Values estimated by a neural network for possibly hypothetical materials (not simulated directly):

ML-r2SCAN, quasi-harmonic to first order run on Y3Cu6Ge2 in Im-3m finished: average linear CTE at 300 K (r2SCAN) = 15.1 10⁻⁶/K
ML-r2SCAN run on cuprous iodide(100) surface in F-43m, from the bulk band edges finished: E_vac − E_VBM = 5.09 eV